Output of a DFT surrogate (not first-principles results)

Q: What does ML-r2SCAN meta-GGA give for Ba7Zr2Ta4O21 in R-3m?
A: The energy separation between the two highest valence bands is 0.001 eV.

Task: estimate the ML-r2SCAN+rVV10 result for orthorhombic Ca₃BrCl₅ in No. 65.
Answer: energy separation between the two highest valence bands 0.057 eV